Surrogate-model predictions

At the ML-estimated HSE06 level, an interstitial C atom paired with one Ag atom in place of a host Si atom at nearest-neighbour distance in silicon (remark: shallow levels aren't counted) shows a thermodynamic -1/-2 level above the valence band of 1.14 eV. At the ML-estimated HSE06 level, the Sn_Al-Ti_Al complex in alpha-Al2O3 (space group R-3c) (remark: shallow levels aren't counted) shows a ε(0/-1) referenced to the valence band edge of 5.76 eV. At the estimated HSE06 level, a complex of P substituting for N and an extra, interstitial Co atom in wurtzite GaN (remark: shallow levels aren't counted) shows a transition level above valence band (+3/+2) of 0.33 eV. According to estimated HSE06, the first-neighbour pair formed by the Cu interstitial and one P atom in place of a host Si atom in α-quartz SiO2 (remark: shallow levels aren't counted) has a ε(+2/0) above the valence band maximum of 3.85 eV. According to estimated HSE06, the Ca_Si-O_i pair in β-Si3N4 (remark: shallow levels aren't counted) has a location of ε(+2/+1) above the valence band edge of 0.01 eV. At the surrogate HSE06 level, a P_O substitution beside Mo substituting for Ga in monoclinic Ga2O3 (remark: shallow levels aren't counted) shows a transition level above valence band (+3/+2) of 1.32 eV. At the surrogate HSE06 level, the 1NN complex of a single F atom replacing N with the La-on-B substitution in cubic BN (remark: shallow levels aren't counted) shows a position of the +2/+1 level above the VBM of 3.16 eV. At the ML-predicted HSE06 level, a complex of S on the O sublattice and one Y atom in place of a host Zr atom at nearest-neighbour separation in monoclinic ZrO2 (space group P21/c) (remark: shallow levels aren't counted) shows a +3/+1 level relative to the VBM of 1.62 eV. At the estimated HSE06 level, a complex of Cd at a Hf site and Fe at a Hf site in monoclinic HfO2 (space group P21/c) (remark: shallow levels aren't counted) shows a E(-2/-3) − E_VBM of 1.82 eV. At the ML-estimated HSE06 level, the N_O-Cu_i pair in hexagonal La2O3 (space group P-3m1) (remark: shallow levels aren't counted) shows a 0/-2 ionization level above the VBM of 4.74 eV. According to ML-predicted HSE06, the 1NN complex of Ni at a site normally held by Al with a single Co interstitial in wurtzite AlN (space group P63mc) (remark: shallow levels aren't counted) has a location of ε(+2/+1) above the valence band edge of 0.87 eV. At the ML-predicted HSE06 level, Zr on the Sn sublattice in the first coordination shell of Zn occupying one Sn site in rutile SnO2 (remark: shallow levels aren't counted) shows a -1/-2 level, VBM-referenced of 1.45 eV. According to surrogate HSE06, Sb on Al's site next to interstitial H in zinc-blende AlAs (space group F-43m) (remark: shallow levels aren't counted) has a ε(+1/0) referenced to the valence band edge of 1.58 eV. According to surrogate HSE06, the Al-on-Zr substitution and one P atom in place of a host Hf atom side by side in HfZrO4 (space group Pc) (an ordered alloy) (remark: shallow levels aren't counted) has a ε(+2/+1) above the valence band maximum of 0.64 eV. According to ML-predicted HSE06, Ge on Si's site next to interstitial Fe in 4H-SiC (remark: shallow levels aren't counted) has a transition level above valence band (+1/0) of 2.06 eV. At the ML-estimated HSE06 level, a vacant Y site adjacent to one Cl atom in place of a host O atom in cubic Y2O3 (remark: shallow levels aren't counted) shows a E(+2/+1) − E_VBM of 0.96 eV. At the ML-HSE06 level, C on the Ga site paired with a Si atom occupying a Ga site in zinc-blende GaP (remark: shallow levels aren't counted) shows a thermodynamic charge transition level (+2/0) from the valence band of 1.21 eV. At the surrogate HSE06 level, a nearest-neighbor pair of Mg at a Ga site and Al in place of one In atom in InGaZnO4 (space group P2/m) (an ordered alloy) (remark: shallow levels aren't counted) shows a ε(0/-1) − E_V of 0.54 eV. At the ML-HSE06 level, a nearest-neighbor pair of interstitial chlorine and substitutional sulfur on the carbon sublattice in diamond (C) (remark: shallow levels aren't counted) shows a transition level above valence band (+1/0) of 3.41 eV. According to estimated HSE06, a complex of Br substituting for O and an O atom occupying a Zr site in zircon-type ZrSiO4 (remark: shallow levels aren't counted) has a location of ε(+1/0) above the valence band edge of 2.94 eV. According to ML-predicted HSE06, the C_i-Ni_i complex in germanium (remark: shallow levels aren't counted) has a position of the +1/0 level above the VBM of 0.01 eV. At the estimated HSE06 level, Al at an In site paired with a Mn atom at an interstitial site in zinc-blende InP (remark: shallow levels aren't counted) shows a +2/+1 ionization level above the VBM of 0.48 eV. At the ML-HSE06 level, the Cu_Ge-P_O pair in alpha-quartz GeO2 (space group P3121) (remark: shallow levels aren't counted) shows a ε(+2/0) − E_V of 2.59 eV. According to ML-predicted HSE06, F on Ge's site next to S on Si's site in zinc-blende SiGe (space group F-43m) (an ordered alloy) (remark: shallow levels aren't counted) has a ε(+1/0) − E_V of 0.76 eV.